Learned estimates of DFT results for known or invented materials (not simulated directly).

With ML-vdW-DF-cx, we obtain for Mg$_2$Sc$_2$Ge (P$\bar{3}$m1) an estimated electronic band gap of 0.0 eV. Calculations on CsPaVCl6 (P-31c, trigonal) with ML-r2SCAN+U+rVV10 yield an estimated electronic band gap of 1.6 eV.